## ScHgGe2Au5S9 (space group R3m)
ML-r²SCAN+rVV10 and r²SCAN results
elastic constant C44: 10.3 GPa

## Mg2Cu4Rh3 (space group C2/m)
ML-r2SCAN results
elastic constant C44: 82.0 GPa

## CrBaAgF6 (space group P21/c)
ML-r²SCAN+U results
elastic constant C44: 20.3 GPa

## Ba2PtRhN2 (space group Pmmm)
ML-r2SCAN results
elastic constant C44: 29.2 GPa

## Sr2Mg8Ir3Pd (space group C2/m)
ML-r2SCAN results
elastic constant C44: 29.0 GPa

## Sn3Zn3AlMn2Ho3 (space group Pnma)
ML-r2SCAN results
elastic constant C44: 54.7 GPa

## HgMg14CuO16 (space group P4/mmm)
ML-r2SCAN results
elastic constant C44: 128.0 GPa

## GaAg2Au4 (space group I4/mmm)
ML-r2SCAN results
elastic constant C44: 28.0 GPa

## ordered SrPd2Sn0.5Si1.5 (space group P-4m2)
ML-r2SCAN results
elastic constant C44: 45.7 GPa

## Sr2GaIn6 (space group P-3m1)
ML-r2SCAN results
elastic constant C44: 19.5 GPa

## Ta2FeBaO7 (space group P21/c)
ML-r²SCAN+U results
elastic constant C44: 64.4 GPa

## ordered Hf0.5Ti0.5FeCuBi (space group P-4m2)
ML-r2SCAN results
elastic constant C44: 50.3 GPa

## ZnIrSn (space group Cmcm)
ML-r2SCAN results
elastic constant C44: 55.2 GPa

## ordered Ba0.5Sr0.5CaScGa2Si2 (space group R-3m)
ML-r2SCAN results
elastic constant C44: 34.7 GPa

## ordered Ba2.25Sr0.75In2Ge4 (space group C2/m)
ML-r2SCAN results
elastic constant C44: 28.4 GPa

## InCr2V4Ho2O17 (space group P1)
ML-r²SCAN+U results
elastic constant C44: 60.7 GPa